A fitted model's guesses for materials that may not exist (not simulated directly).

According to ML-r²SCAN+rVV10, amorphous GeAsSbSe (atomic ratio Ge:As:Sb:Se = 4:11:3:82) (remark: a learned potential made the glass) has a Young's modulus E of 13.0 GPa.
According to ML-r²SCAN+rVV10, amorphous Al73Si27 oxynitride with 27% N (remark: a learned potential made the glass) has a Young's modulus E of 166 GPa.
At the ML-r²SCAN+rVV10 level, amorphous Zr₁₄.₁Al₁₁.₉B₁₁.₂O₆₂.₈ (remark: a learned potential made the glass) shows a Young's modulus E of 116 GPa.
At the ML-r²SCAN+rVV10 level, amorphous Y48Al34Sn18 oxide (remark: a learned potential made the glass) shows a Young's modulus E of 124 GPa.
According to ML-r²SCAN+rVV10, amorphous Sr₂₁.₄W₁₄.₃O₆₄.₃ (remark: a learned potential made the glass) has a Young's modulus E of 43.3 GPa.
At the ML-r²SCAN+rVV10 level, amorphous Zn₂₀.₈Ca₁₀.₈B₇.₇Si₅.₉O₅₄.₉ (remark: a learned potential made the glass) shows a Young's modulus E of 74 GPa.
According to ML-r²SCAN+rVV10, amorphous Zr75Ta18Al7 oxide (remark: a learned potential made the glass) has a Young's modulus E of 132 GPa.
At the ML-DFT (r2SCAN) level, amorphous FeSrB (atomic ratio Fe:Sr:B = 47:12:41) (remark: a learned potential made the glass; the modulus is about 15% above a fully relaxed glass's) shows a Young's modulus E of 119 GPa.
According to ML-DFT (r2SCAN), amorphous Fe90Pd5Ge5 (remark: a learned potential made the glass; the modulus is about 15% above a fully relaxed glass's) has a Young's modulus E of 137 GPa.
At the ML-r²SCAN+rVV10 level, amorphous SbPTeSe (atomic ratio Sb:P:Te:Se = 21:18:15:46) (remark: a learned potential made the glass) shows a Young's modulus E of 18.5 GPa.
According to ML-DFT (r2SCAN), amorphous CoTaFeNb (atomic ratio Co:Ta:Fe:Nb = 56:22:14:8) (remark: a learned potential made the glass; the modulus is about 15% above a fully relaxed glass's) has a Young's modulus E of 161 GPa.
At the ML-r²SCAN+rVV10 level, amorphous B41Si31Ge28 oxide (remark: a learned potential made the glass) shows a Young's modulus E of 40.0 GPa.
At the ML-r²SCAN+rVV10 level, amorphous Sb20N80 (remark: a learned potential made the glass) shows a Young's modulus E of 37.5 GPa.
At the ML-r²SCAN+rVV10 level, amorphous Hf–La–Al–O–N (22.2 at.% Hf, 15 at.% La, 3.2 at.% Al, 35.1 at.% O and 24.4 at.% N) (remark: a learned potential made the glass) shows a Young's modulus E of 113 GPa.
According to ML-r²SCAN+rVV10, amorphous In₁₇.₇Hf₁₀.₆W₄.₂Ga₂.₈O₆₄.₇ (remark: a learned potential made the glass) has a Young's modulus E of 107 GPa.
At the ML-r²SCAN+rVV10 level, amorphous GeTeSe (atomic ratio Ge:Te:Se = 20:15:65) (remark: a learned potential made the glass) shows a Young's modulus E of 14.3 GPa.